A fitted model's guesses for real and hypothetical materials (not simulated directly).

ML-r2SCAN+U gives MnGe(BF$_{4}$)F$_{2}$ in No. 5 a mean electron effective mass of 1.95 m_e. ML-DFT (r2SCAN) predicts that the a-Al$_{2}$O$_{3}$–Hf$_{3}$Sr interface (remark: a learned potential made the glass) has a unrelaxed work of separation of 2.51 J/m².